Surrogate-model predictions

| crystal | functional | remark | ideal work of separation [J m⁻²] |
|---|---|---|---|
| fcc Pt(100) grown on rhombohedral RbYS2(0001) | estimated r²SCAN+rVV10 | this method failed a lab check: work of separation | 0.48 |
| tetragonal TaO2(110) grown on tetragonal Sn(110) | estimated r²SCAN+rVV10 | - | 1.05 |
| Pm-3m TiRu(110) on Pm-3n V3Si(110) | estimated r²SCAN+rVV10 | - | 4.53 |
| monoclinic Nb2Se3(10-1) grown on cubic LaTe(100) | estimated r²SCAN+rVV10 | - | 1.1 |
| cubic ScSb(100) grown on hexagonal Co(10-10) | estimated r²SCAN+rVV10 | - | 2.41 |
| tetragonal Co2B(101) grown on C15 YNi2(100) | estimated r²SCAN+rVV10 | - | 3.94 |
| Cmcm ScSi(001) on Fm-3m CaS(100) | estimated r²SCAN+rVV10 | this method failed a lab check: work of separation | 0.66 |
| hexagonal Cd(0001) grown on cubic LuRh2(111) | estimated r²SCAN+rVV10 | - | 2.87 |
| TiO2(101) [P4_2/mnm] grown on tetragonal MgH2(101) | estimated r²SCAN+rVV10 | - | 2.2 |
| CuZn(110) on Mo2C(101) (ζ-Fe2N structure) | estimated r²SCAN+rVV10 | this method has passed no lab check, and failed one on pairs that react | 3 |
| tetragonal Zr9S2(001) grown on rock-salt GdSb(100) | estimated r²SCAN+rVV10 | - | 2.74 |
| trigonal Ti2O(0001) grown on rhombohedral B13C2(0001) | estimated r²SCAN+rVV10 | - | 6.08 |
| Pnma Ru2Si(100) on P-6m2 WC(10-10) | estimated r²SCAN+rVV10 | - | 5.03 |
| C15 MgCu2(100) grown on tetragonal RuIn3(001) | estimated r²SCAN+rVV10 | this method failed a lab check: work of separation | 2.34 |
| trigonal SiTe2(0001) grown on tetragonal LuPO4(100) | estimated r²SCAN+rVV10 | this method failed a lab check: work of separation | 0.25 |
| tetragonal Ga2AsP(100) [zincblende (110)] grown on rock-salt KF(100) | estimated r²SCAN+rVV10 | - | 0.24 |
| hexagonal Be(10-10) grown on trigonal NiTe2(0001) | estimated r²SCAN+rVV10 | - | 0.99 |
| Li(110)–V2C(111) interface | estimated r²SCAN+rVV10 | this method has passed no lab check, and failed one on pairs that react | 2.16 |
| trigonal ZrTe2(0001) grown on tetragonal Fe2B(101) | estimated r²SCAN+rVV10 | - | 0.92 |
| cubic PdCu3(110) grown on rutile IrO2(100) | estimated r²SCAN+rVV10 | - | 2.37 |
| bcc Ta(110) grown on hexagonal MoC(11-20) | estimated r²SCAN+rVV10 | - | 5.13 |
| cubic ScAs(100) grown on monoclinic Ni3Sn4(100) | estimated r²SCAN+rVV10 | - | 1.98 |
| orthorhombic Pd3S(111) grown on tetragonal BaNb4O6(001) | estimated r²SCAN+rVV10 | - | 1.5 |
| Cmcm CaSO4(100) on P42/mnm ZnF2(100) | estimated r²SCAN+rVV10 | - | 0.54 |